Formula; Space group; Theory; Static dielectric constant
BaRaLa2Ag2O6; Pbcm; ML-r2SCAN and r2SCAN+rVV10; 19.6
ScCu3Mo6O21; P21/m; ML-r²SCAN; 17.9
Li2CuCl4; Imma; ML-r2SCAN and r2SCAN+rVV10; 8.1
CsMg4Sb2P; P4/mmm; ML-r2SCAN and r2SCAN+rVV10; 13.0